Machine-learning estimates, not calculations

When the Se–N complex (Se_O–Nᵢ) in o-hafnia (Pca2₁) is calculated with estimated HSE (remark: shallow levels aren't counted), the ε(-2/-1) − Ev is 5.78 eV.
When the Cl–Nb complex (ClC–NbSi) in 4H-silicon carbide (P6₃mc) is calculated with ML-estimated HSE (remark: shallow levels aren't counted), the ε(+1/+2) − Ev is 2.27 eV.
When the Re–Mn complex (Re_Zr–Mnᵢ) in HZO (Pc) (ordered alloy structure) is calculated with surrogate HSE (remark: shallow levels aren't counted), the ε(+2/+3) − Ev is 2.54 eV.